ML-r2SCAN gives diamond (001) contacted by Ti2Ga an interfacial energy σ of 2.99 J/m^2. ML-r2SCAN predicts that AlN (0001) contacted by VSn2 has an interfacial energy σ of 1.82 J/m^2.